Machine-learning estimates, not calculations

- Sr2Nb5O9(001) (P4/mmm)/AgCoO2(10-10) (P6_3/mmc) junction: ML-predicted r2SCAN+rVV10 (remark: this method failed a lab check: work of separation) work of separation 1.36 J/m²
- PtSn(10-11) (P6_3/mmc)/C(0001) (P6_3/mmc) junction: ML-predicted r2SCAN+rVV10 work of separation 0.53 J/m²
- Zn(0001) on Co-ended CoSi(111) (FeSi structure): ML-predicted r2SCAN+rVV10 (remark: this method has passed no lab check, and failed one on pairs that react) work of separation 2.05 J/m²
- Bi(01-12) (R-3m)/LuNbO4(010) (C2/c) junction: ML-predicted r2SCAN+rVV10 (remark: this method failed a lab check: work of separation) work of separation 0.28 J/m²
- Pm-3m YAg(110) on I4/mmm Ca4P2O(001): ML-predicted r2SCAN+rVV10 (remark: this method failed a lab check: work of separation) work of separation 1.01 J/m²
- Pt2Ge3(100) (Pnma)/Mg(0001) (P6_3/mmc) junction: ML-predicted r2SCAN+rVV10 work of separation 2.3 J/m²
- La4Ti3O12(0001) (R-3)/Ca2SnO4(010) (Pbam) junction: ML-predicted r2SCAN+rVV10 work of separation 1.32 J/m²
- PbTiO3(210) (P4mm)/Mg3NF3(100) (Pm-3m) junction: ML-predicted r2SCAN+rVV10 work of separation 1.61 J/m²
- PdAs2(100) (Pa-3)/NiSb(10-11) (P6_3/mmc) junction: ML-predicted r2SCAN+rVV10 work of separation 1.97 J/m²
- CoGa(110) (Pm-3m)/GeTe(110) (Fm-3m) junction: ML-predicted r2SCAN+rVV10 (remark: this method failed a lab check: work of separation) work of separation 1.86 J/m²
- AgYTe2(100) (P-42_1m)/LiCl(100) (Fm-3m) junction: ML-predicted r2SCAN+rVV10 work of separation 0.17 J/m²
- Ni2In3(0001) (P-3m1)/La(111) (Fm-3m) junction: ML-predicted r2SCAN+rVV10 work of separation 2.47 J/m²
- BaAgP(0001) (P6_3/mmc)/LaCuOS(101) (P4/nmm) junction: ML-predicted r2SCAN+rVV10 work of separation 0.94 J/m²
- ScSi(001) (Cmcm)/Co2MnSi(111) (Fm-3m) junction: ML-predicted r2SCAN+rVV10 work of separation 3.75 J/m²
- AlB2(10-11) (P6/mmm)/NbAu2(10-11) (P6/mmm) junction: ML-predicted r2SCAN+rVV10 work of separation 2.81 J/m²
- Ta2GaC(0001) (P6_3/mmc)/YGe(001) (Cmcm) junction: ML-predicted r2SCAN+rVV10 work of separation 3.06 J/m²